Estimated by a model fitted to DFT

estimated r²SCAN gives the gallium–vacancy pair moving on the oxygen sublattice in wurtzite ZnO (q=+1) a migration barrier of 2.37 eV.
ML-predicted HSE gives a tin substitutional on hafnium next to an aluminum substitutional on hafnium in HfSiO<sub>4</sub> (space group I4<sub>1</sub>/amd, tetragonal) a binding energy (positive if they attract) (Al_Hf(-1) + Sn_Hf(-2) → Al_Hf–Sn_Hf(-3)) of -0.28 eV.